At the ML-r²SCAN level, Y2TaCu5Pd8 (space group Cmmm, no. 65) shows a resistivity ρ at 300 K of 16 uOhm cm.

According to ML-r²SCAN, HfMgZnP3 (space group I4/mmm, no. 139) has a resistivity ρ at 300 K of 34 uOhm cm.

According to ML-r²SCAN, Ir2Al3 (space group C2, no. 5) has a resistivity ρ at 300 K of 33 uOhm cm.

At the ML-r²SCAN level, Pd3Zn23 (space group P-6, no. 174) shows a resistivity ρ at 300 K of 11 uOhm cm.

At the ML-r²SCAN level, Ca3Y3In8Pb2 (space group Pmma) shows a resistivity ρ at 300 K of 36 uOhm cm.

At the ML-r²SCAN level, GdRh3 (space group I-4m2, no. 119) shows a resistivity ρ at 300 K of 57 uOhm cm.

According to ML-PBEsol, ordered Ni3Ge0.5Si0.5 (space group P4/mmm, no. 123) has a resistivity ρ at 300 K of 30 uOhm cm.

According to ML-r²SCAN, YPtAl (space group Cmcm, no. 63) has a resistivity ρ at 300 K of 28 uOhm cm.

According to ML-r²SCAN, Mo3Cu4B4C3 (space group I4/mmm) has a resistivity ρ at 300 K of 20 uOhm cm.

According to ML-r²SCAN, Zr2V2TcIr3 (space group Fm-3m, no. 225) has a resistivity ρ at 300 K of 48 uOhm cm.

At the ML-PBEsol level, Mg8Zn3Ga10Ni2 (space group Ama2) shows a resistivity ρ at 300 K of 20 uOhm cm.

At the ML-r²SCAN level, MnNi2Ge3 (space group Pnma, no. 62) shows a resistivity ρ at 300 K of 30 uOhm cm.

According to ML-r²SCAN, NbFeOsC2 (space group P-3m1, no. 164) has a resistivity ρ at 300 K of 53 uOhm cm.

At the ML-r²SCAN level, erbium rhodium boride (space group P42/nmc, no. 137) shows a resistivity ρ at 300 K of 80 uOhm cm.

According to ML-r²SCAN, Nb2Al6Ag9Sn3Ru (space group I4/mmm, no. 139) has a resistivity ρ at 300 K of 22 uOhm cm.

At the ML-r²SCAN level, Ca3Co4Sn4 (space group I-43m, no. 217) shows a resistivity ρ at 300 K of 114 uOhm cm.

At the ML-r²SCAN level, Pd4Pt4Zn (space group Cmc21, no. 36) shows a resistivity ρ at 300 K of 25 uOhm cm.

According to ML-PBEsol, TaFeCoAl (space group F-43m, no. 216) has a resistivity ρ at 300 K of 19 uOhm cm.

According to ML-r²SCAN, La3Ni2Fe4 (space group C2/m, no. 12) has a resistivity ρ at 300 K of 129 uOhm cm.

According to ML-PBEsol + SOC, MgPt5 (space group P6/mmm, no. 191) has a resistivity ρ at 300 K of 19 uOhm cm.

According to ML-r²SCAN, CuZnGe (space group P-6m2, no. 187) has a resistivity ρ at 300 K of 11 uOhm cm.

At the ML-r²SCAN level, Cs2Y3Si3SbPd8 (space group P-6m2) shows a resistivity ρ at 300 K of 33 uOhm cm.

At the ML-PBEsol level, Ac2NiSi (space group Amm2, no. 38) shows a resistivity ρ at 300 K of 109 uOhm cm.

At the ML-PBEsol + SOC level, Hf10SnBi10 (space group P-3m1, no. 164) shows a resistivity ρ at 300 K of 49 uOhm cm.